Estimated by a model fitted to DFT

According to surrogate r²SCAN+rVV10, tetragonal WSi2(101) on cubic V3Ge(100) has a work of separation W_sep of 4.03 J/m^2. According to surrogate r²SCAN+rVV10, rhombohedral PdCoO2(01-12) on tetragonal Mo3B2(201) has a work of separation W_sep of 3.17 J/m^2. According to surrogate r²SCAN+rVV10, the cubic perovskite-type SrVO3(110)/Tl(0001) interface (remark: this method has passed no lab check, and failed one on pairs that react) has a work of separation W_sep of 0.53 J/m^2. At the surrogate r²SCAN+rVV10 level, cubic YPd3(111) on fcc Au(111) shows a work of separation W_sep of 3.04 J/m^2. At the surrogate r²SCAN+rVV10 level, hexagonal Ta2GaC(0001) on α2-Ti3Al(10-10) shows a work of separation W_sep of 4.68 J/m^2. According to surrogate r²SCAN+rVV10, hexagonal Ta2GaC(0001) on cubic ZrRh3(110) has a work of separation W_sep of 5.74 J/m^2. According to surrogate r²SCAN+rVV10, tetragonal CoSn2(100) on orthorhombic SrSn(010) has a work of separation W_sep of 1.07 J/m^2. According to surrogate r²SCAN+rVV10, Im-3 IrSb3(110) on Fm-3m SrSe(100) has a work of separation W_sep of 0.74 J/m^2.